Surrogate-model predictions for possibly hypothetical materials (not calculations):

ML-DFT-r2SCAN run on LiAg3TiSe4 (P-43m), (1 0 0) face finished: ionisation energy = 4.5 eV
ML-r2SCAN+rVV10 run on Rb4NbAg2Bi2Cl16 (Cm), (0 0 1) face finished: ionisation energy = 5.1 eV
ML-DFT-r2SCAN run on BaSc12S19 (P6_3/mmc), (10-10) face finished: ionisation energy = 5.5 eV
ML-r2SCAN+rVV10 run on GdAsO4 (gadolinium arsenate) (P2_1/c), (0 0 1) face finished: ionisation energy = 7.8 eV
ML-r2SCAN+rVV10 run on KLu2CuO4 (P-3m1), (10-11) face finished: ionisation energy = 3.1 eV
ML-DFT-r2SCAN run on Ba2Mn3O7 (P-1), (1 0 1) face finished: ionisation energy = 3.4 eV
ML-r2SCAN+D4 run on TiGeSe4 (Cmc21), (010) surface finished: ionisation energy = 5.2 eV
ML-DFT-r2SCAN run on ZnB4SnSi3O15 (P21/m), (110) surface finished: ionisation energy = 7.6 eV
ML-r2SCAN+U run on CsBi(CO3)2 (Pmmn), (001) surface finished: ionisation energy = 5.5 eV
ML-r2SCAN+rVV10 run on VSi2N4 (P63/mmc), (10-10) surface finished: ionisation energy = 5.2 eV
ML-DFT-r2SCAN run on Sr2BiAmO6 (P2_1/c), (1 0 0) face finished: ionisation energy = 4.2 eV
ML-DFT-r2SCAN run on Ba(SH)2 (barium hydrogen sulfide) (Pnnm), (0 1 0) face finished: ionisation energy = 5.5 eV
ML-r2SCAN+rVV10 run on YIrWO6 (Pna21), (010) surface finished: ionisation energy = 5.4 eV
ML-DFT-r2SCAN run on Rb2CaWTe4 (Cm), (0 1 0) face finished: ionisation energy = 4.1 eV
ML-DFT-r2SCAN run on Mo2Se3S4 (C2), (20-1) surface finished: ionisation energy = 5.4 eV
ML-r2SCAN+rVV10 run on Bi2CaSe4 (R-3m), (0001) face finished: ionisation energy = 6.2 eV
ML-r2SCAN+rVV10 run on SnB2O3F2 (P31m), (10-10) surface finished: ionisation energy = 6.6 eV
ML-r2SCAN+rVV10 run on OsAsSe (P2_1/c), (1 1 0) face finished: ionisation energy = 5.1 eV
ML-r2SCAN+U run on MgTiMn3SnO11 (R3c), (11-26) face finished: ionisation energy = 6.8 eV
ML-DFT-r2SCAN run on C13H17N3O (aminophenazone) (Cc), (1 0 -1) face finished: ionisation energy = 5.2 eV
ML-r2SCAN+rVV10 run on MnInO3 (indium manganite) (P6_3/mmc), (10-10) face finished: ionisation energy = 5.0 eV
ML-r2SCAN+rVV10 run on NaClO4·2H2O (P-1), (10-3) surface finished: ionisation energy = 7.8 eV
ML-DFT-r2SCAN run on HfRuO2S2 (Pmma), (0 0 1) face finished: ionisation energy = 6.0 eV
ML-r2SCAN+rVV10 run on AcVO4 (Pnma), (2 1 0) face finished: ionisation energy = 7.3 eV